Estimates, from a fitted model

For each compound: ML-estimated formation enthalpy [eV/atom]; ML-estimated atomic volume [Å³]; ML-estimated Young modulus [GPa]; ML-estimated bulk modulus [GPa]; ML-estimated melting temperature [K]
RbTlO2, -1.17 16.73 80 85 1323
Ca3IrH6, -0.64 12.49 90 58 1301
GdSeO4F, -2.32 14.73 77 67 1200
Ag5Se3, -0.12 21.0 40 62 1057
Imma Au2Y, -0.79 20.4 110 107 1771
ErOI, -2.99 23.4 61 41.5 1727
Ca0.94Eu0.06O1.968, -2.35 13.00 100 89 1560
Yb2Mn2O5, -2.91 12.49 150 136 2026
BiS0.27Se0.73I, -0.37 31.5 30 23.3 800
K2Ba3I8, -1.97 44.1 19 15.4 877
TiV2, -0.04 15.28 80 138 1729
Eu5Ag3, -0.28 33.2 30 24.9 896
YSbO4, -2.70 12.62 180 158 2086
TeS2, 0.00 26.2 30 16.3 567
Lu5NbGa3Ir, -0.66 21.2 120 99 1681
LaSn11, -0.24 27.6 56 51 693